# Values estimated by a neural network for known or invented materials

an ML model of a dielectric-dependent hybrid with spin–orbit coupling run on junction between BaTiO3 and La0.5Bi0.5ScO3 (substrate: PbSnO3(001)) (remark: this method failed a lab check) finished: valence-band edge of the first layer above that of the second layer = -0.45 eV
an ML model of a dielectric-dependent hybrid with spin–orbit coupling run on junction between β-Al1.5Ga0.5O3 and β-AlIn0.25Ga0.75O3 (substrate: β-AlIn0.5Ga0.5O3(001)) (remark: this method failed a lab check) finished: valence-band edge of the first layer above that of the second layer = -0.12 eV
an ML model of a dielectric-dependent hybrid with spin–orbit coupling run on junction between β-Al1.5In0.5O3 and β-AlIn0.25Ga0.75O3 (substrate: β-Ga2O3(001)) (remark: this method failed a lab check) finished: valence-band edge of the first layer above that of the second layer = -0.13 eV
an ML model of a dielectric-dependent hybrid with spin–orbit coupling run on junction between KNbO3 and BaSnO3 (substrate: LaInO3(001)) (remark: this method failed a lab check) finished: valence-band edge of the first layer above that of the second layer = 0.64 eV
an ML model of a dielectric-dependent hybrid with spin–orbit coupling run on junction between LaAl0.5Y0.5O3 and KTa0.5Nb0.5O3 (substrate: PbTiO3(001)) (remark: this method failed a lab check) finished: valence-band edge of the first layer above that of the second layer = -0.02 eV
an ML model of a dielectric-dependent hybrid with spin–orbit coupling run on junction between β-Al2O3 and β-Al0.5Ga1.5O3 (substrate: β-Al0.75Ga1.25O3(001)) (remark: this method failed a lab check) finished: valence-band edge of the first layer above that of the second layer = -0.32 eV
an ML model of a dielectric-dependent hybrid with spin–orbit coupling run on La0.5Y0.5ScO3/NaSbO3 on PrScO3(001) (remark: this method failed a lab check) finished: valence-band edge of the first layer above that of the second layer = 0.46 eV
an ML model of a dielectric-dependent hybrid with spin–orbit coupling run on junction between SrZr0.5Ti0.5O3 and YInO3 (substrate: Ba0.5Sr0.5Sn0.25Ge0.75O3(001)) (remark: this method failed a lab check) finished: valence-band edge of the first layer above that of the second layer = -0.34 eV
an ML model of a dielectric-dependent hybrid with spin–orbit coupling run on junction between SrSn0.5Ti0.5O3 and KTaO3 (substrate: K0.5Na0.5NbO3(001)) (remark: this method failed a lab check) finished: valence-band edge of the first layer above that of the second layer = -0.11 eV
an ML model of a dielectric-dependent hybrid with spin–orbit coupling run on junction between β-Al1.5In0.5O3 and β-Al0.5In0.5GaO3 (substrate: β-Ga2O3(−201)) (remark: this method failed a lab check) finished: valence-band edge of the first layer above that of the second layer = -0.47 eV
an ML model of a dielectric-dependent hybrid with spin–orbit coupling run on junction between β-Bi2O3 and β-Al1.5In0.5O3 (substrate: β-Al0.5In0.5GaO3(010)) (remark: this method failed a lab check) finished: valence-band edge of the first layer above that of the second layer = 1.12 eV
an ML model of a dielectric-dependent hybrid with spin–orbit coupling run on junction between Ba0.5Sr0.5Zr0.25Ti0.75O3 and BaSn0.25Ti0.75O3 (substrate: Sr0.5Ca0.5SnO3(001)) (remark: this method failed a lab check) finished: valence-band edge of the first layer above that of the second layer = 0.09 eV